These calculated values have been blurred a little, so none is exact.

The migration barrier (in all three dimensions) that approximate r²SCAN assigns to Ge diffusing interstitially in ZnTe (charge state 0) (remark: The lowest form's or the saddle's largest moves, in the smaller cell and then in HSE06, add up to over 0.8 Å, so HSE06's value is less sure) is 0.32 eV.
The migration barrier (within the (0 0 1) plane) for Ge migration by the interstitial mechanism in MoS2 (P63/mmc, bulk 2H, charge 0) (remark: r2SCAN's barrier changed by -0.16 eV from the smaller supercell to the larger, so it may not be converged in the cell's size), according to approximate r²SCAN, is 0.67 eV.
If approximate r²SCAN is used for C migration by the vacancy mechanism in Si3N4 (P63/m, β-phase, on N's site, paired with a vacancy of N, charge 0) (remark: In r2SCAN a form with the empty site further from the guest, or the host further rearranged, lies up to 0.4 eV below the lowest compact form; The program warned of excitonic_instability at the lowest form or on the highest hop, so an electronic state may not be the lowest; At the highest saddle the closed shell isn't the lowest electronic state), the resulting top of the highest hop in which the guest moves is about 5.16 eV.
Approximate r²SCAN predicts the migration barrier (within the (0 0 1) plane) for Mn diffusing interstitially in Al2O3 (R-3c, No. 167, corundum, charge state +1) (remark: At the highest saddle the closed shell isn't the lowest electronic state; If the spin changes on the way, to 4 unpaired electrons, the barrier in r2SCAN could be as low as 2.69 eV; If the spin changes on the way, to 4 unpaired electrons, the barrier in HSE06 could be as low as 2.47 eV; If the spin changes on the way, to 2 unpaired electrons, the barrier in r2SCAN in the smaller cell could be as low as 3.43 eV) to be about 4.41 eV.
The approximate PBE0 functional places the transition level above valence band (+6/+4) for N substituting for O next to Al substituting for Si in HfSiO4 (I41/amd, No. 141) (remark: Al_Si–N_O(+6) has rearranged away from the named sites; Al_Si–N_O(+6) may not be converged; Al_Si–N_O(+4) has rearranged away from the named sites) at 0.7 eV.
According to approximate r²SCAN, the free energy of segregation to grain boundaries for Pt in the Mo matrix (T = 500 K) equals about -1.51 eV.
Method: approximate r2SCAN+rVV10 with HSE06 band edges; property: hole barrier from the lower sheet into the upper; structure: MoSTe on ZrS2 (remark: unreliable, as it has next to no gap; this method failed a lab check: barrier for holes); value: about -1.59 eV.
The approximate HSE06 data give the binding energy (positive if they attract) (between neutral defects) for a Ga-site vacancy next to Ti substituting for Ga in β-Ga2O3 (C2/m, No. 12) (remark: v_Ga can rearrange into a lower defect) as 3.36 eV.
We report the approximate r²SCAN binding energy (positive if they attract) (C_O(+6) + Ga_Zr(-1) → C_O–Ga_Zr(+5)) for C on O's site next to Ga on Zr's site in monoclinic ZrO2 (P21/c) (remark: the host may rearrange around C_O–Ga_Zr(+5); C_O–Ga_Zr(+5) may not be converged; C_O(+6) may not be converged) as about 2.44 eV.
Question: For rhombohedral LiRhO2(10-14)/cubic GeTe(100), what is the conduction offset (film less substrate) in approximate r2SCAN+rVV10 with HSE06 band edges? Answer: 1.59 eV.
